Estimates, from a fitted model

# ML-estimated shear modulus [GPa]; ML-estimated volume per atom [Å³]; ML-estimated enthalpy of formation ΔH_f [eV/atom]; ML-estimated melting point [K]; ML-estimated Young's modulus E [GPa]
WFe (space group Pm3̄m, no. 221): 110 13.30 0.07 2120 295
ErZnO3: 62 12.35 -2.84 1904 163
Zr₂.₃₁Ni₂Sn₀.₆₉: 58 17.41 -0.59 1679 162
Eu₀.₇₃La₀.₂₇FeAs₂: 42.0 20.7 -0.86 1544 103
ordered Zr₁.₅Ti₀.₅B: 77 15.86 -0.57 1897 197
CsAg(BrO₃)₂ (space group C2/m, no. 12): 9.1 18.37 -0.43 577 23.5
Ca2.99Zn0.01Fe1.96Al0.04Ge3O12: 73 11.66 -2.44 1710 185
Co₀.₉Ni₀.₁F₂: 36.8 11.59 -2.32 1318 94
AsF₃: 7.0 16.48 -2.19 299 16.8
Ti6AlSiN4 (space group P63/mmc): 126 11.57 -1.50 2367 312
CaHf₄GeO₁₁: 68 11.90 -3.49 2135 182
As₂CaCo₁.₅₇Fe₀.₄₃: 41.9 16.49 -0.61 1303 106
V₂Ni: 70 12.85 -0.12 1603 194
Y4ZnFe3B12: 138 10.65 -0.61 2015 325
SrLa₂Al₂O₇: 98 12.10 -3.62 2085 237
MgCl₁.₉₆F₀.₀₄: 13.6 22.1 -2.24 971 34.5
CuIn₂: 27.1 19.85 -0.08 692 74
Sc₁₁Mn₄: 33.6 20.8 -0.13 1361 86
Pr₃TiFe₂Si₄: 53 19.33 -0.70 1603 135
Yb3Fe5O12: 67 11.75 -2.49 1924 178
YbHS: 44.3 15.77 -1.53 1430 106
Sm₂BaAl₂O₇: 99 12.22 -3.63 2022 239
Ga2Si2O7: 72 10.92 -2.73 1694 197
Sn₀.₄₄Ge₀.₅₆: 33.0 27.4 0.02 730 79